{"compound": "amorphous TiO2-doped SiO2 (24 mol% TiO2)", "method": "ML-DFT (r2SCAN)", "remark": "a learned potential made the glass", "estimated gap with tail states [eV]": 3.7}
{"compound": "RhSi(001) with an Ag(001) overlayer", "method": "ML-r2SCAN+rVV10", "remark": "this method failed a lab check", "work of separation [J/m²]": 2.1}
{"compound": "BeHPSn", "space_group": "Cc, no. 9", "method": "ML-DFT (r2SCAN)", "remark": "without LO-TO splitting", "top optical phonon [cm-1]": 1519}
{"compound": "GdIn3O6", "space_group": "Pcca, no. 54", "method": "ML-r2SCAN+U", "mean electron mass [m_e]": 0.28}
{"compound": "AlGaN (Al content 50%)/InGaN (In content 12.5%) heterostructure, coherently strained to (0001)-oriented GaN", "method": "ML-HSE06+SOC", "remark": "this method failed a lab check", "hole barrier from the first layer into the second [eV]": -0.5}
{"compound": "BCuH5", "space_group": "P-1, no. 2", "method": "ML-r2SCAN and HSE06", "electronic permittivity": 3.2}
{"compound": "Al2Ba2F12Ni", "space_group": "P21, no. 4", "method": "ML-r2SCAN+U", "shear modulus [GPa]": 34}
{"compound": "La2O3(110) [Ia-3] covered by YSi2(10-11) [P6/mmm]", "method": "ML-r2SCAN+rVV10 with HSE06 band edges", "remark": "this method failed a lab check", "electron barrier [eV]": 1.3}
{"compound": "Cu6Ge3As11S4", "space_group": "Imm2", "method": "ML-r2SCAN, quasi-harmonic to first order", "mean linear thermal expansion at 300 K by r2SCAN [10⁻⁶/K]": 9}
{"compound": "Fm-3m Rh(100) on P63/mmc InSe(0001)", "method": "ML-r2SCAN+rVV10", "remark": "this method failed a lab check", "work of separation [J/m²]": 1.5}
{"compound": "Hf3Li3S4Sb3Se8", "space_group": "C2/m, no. 12", "system": "at 300 K", "method": "ML-DFT (r2SCAN)", "isotopically pure lattice thermal conductivity [W/(m K)]": 1.7}
{"compound": "AgSbSe", "space_group": "Pnma", "method": "ML-DFT (r2SCAN)", "mean lattice thermal conductivity with one isotope of each element at 300 K by the Boltzmann equation in r2SCAN [W/(m K)]": 0.7}
{"compound": "TiSe(10-10) [P63/mmc] with a CuAl(11-2) [C2/m] overlayer", "method": "ML-r2SCAN+rVV10", "remark": "this method failed a lab check", "work of separation [J/m²]": 1.5}
{"compound": "VPt on β-Ga2O3(100)", "method": "ML-r2SCAN with HSE06 band edges", "remark": "this method failed a lab check", "electron barrier [eV]": 0.4}
{"compound": "Ba2CdO6W", "space_group": "I4/m, no. 87", "system": "(001) face, from the bulk band edges", "method": "ML-hybrid DFT (HSE06)", "ionization energy [eV]": 5.0}
{"compound": "Cs3AcNp2Se6", "space_group": "C2/m", "method": "ML-r2SCAN+rVV10", "estimated band gap [eV]": 0.9}
{"compound": "Mg2W3O8", "space_group": "P213", "system": "O vacancy", "method": "ML-DD-RSH-CAM", "remark": "further charges may be stable", "transition level above valence band (0/-1) [eV]": 2.9}
{"compound": "amorphous B0.36Si0.33Ti0.23Ca0.08O1.06N0.45", "method": "ML-r2SCAN+rVV10", "remark": "a learned potential made the glass", "Young's modulus [GPa]": 90}
{"compound": "AuK5O4Sc2Se2", "space_group": "R-3m, no. 166", "method": "ML-DFT (r2SCAN)", "electronic permittivity by r2SCAN": 4.0}
{"compound": "GaS(0001) [P63/mmc] with a TiAl3(112) [I4/mmm] overlayer", "method": "ML-r2SCAN+rVV10", "remark": "this method failed a lab check", "work of separation [J/m²]": 0.4}
{"compound": "Fr2KScBr6", "space_group": "Fm-3m", "method": "ML-r2SCAN+rVV10", "energy of formation [eV/atom]": -2.0}
{"compound": "CaCl6KLa", "space_group": "F-43m, no. 216", "method": "ML-DFT (r2SCAN)", "hole mass [m_e]": 4}
{"compound": "Fd-3m YPt2(100) on Imm2 SrSi6N8(010), fit 2", "method": "ML-r2SCAN+rVV10", "remark": "this method failed a lab check", "work of separation [J/m²]": 2.6}
{"compound": "Al12As2Cu3PPd6S18", "space_group": "P-1, no. 2", "method": "ML-r2SCAN+rVV10", "mean linear thermal expansion at 300 K [ppm/K]": 7}